EuHfP2O8 in #13; ML-r2SCAN; electronic contribution to the dielectric constant 3.4
CaSrH4 in #4; ML-r2SCAN; electronic contribution to the dielectric constant 3.9
Cu4SrS3 in #63; ML-r²SCAN and r²SCAN+rVV10; electronic contribution to the dielectric constant 9
C13H17BO3 in #2; ML-HSE06, on the structure from r²SCAN+rVV10; ion-clamped dielectric constant from the HSE06 hybrid functional 2.7
CoInCsSi2O7 in #15; ML-r2SCAN; ε∞ (r2SCAN) 3.1
Li5ReO6 in R3c; ML-r2SCAN; ε∞ (r2SCAN) 4.0
Nb4PbLi2O8 in #11; ML-r2SCAN; ε∞ (r2SCAN) 9
LiKS in #62; ML-HSE06; electronic contribution to the dielectric constant 3.4